These calculated values have been blurred a little, so none is exact

approximate HSE06 gives the first-neighbour pair formed by interstitial H and an extra H atom between lattice sites in hexagonal La2O3 in P-3m1 a binding energy (positive if they attract) (H_i(-1) + H_i(-1) → H_i–H_i(-2)) of -0.06 eV.

approximate HSE06 gives a nearest-neighbor pair of a missing As atom and S substituting for As in zinc-blende GaAs in F-43m (remark: the host may rearrange around S_As–v_As(0); S_As–v_As can rearrange into a lower defect) a +2/0 charge-state transition energy above the VBM of 0.5 eV.

approximate HSE06 predicts that a complex of As substituting for N and Cd at a Ga site in wurtzite GaN (remark: As_N–Cd_Ga can rearrange into a lower defect) has a complex binding energy, As_N(0) + Cd_Ga(-1) → As_N–Cd_Ga(-1) of -0.13 eV.

approximate HSE06 gives a complex of gallium on the zirconium site and magnesium in place of one zirconium atom in monoclinic ZrO2 in P21/c (remark: the host may rearrange around Ga_Zr–Mg_Zr(-1)) a -1/-3 thermodynamic level below the CBM of 3.1 eV.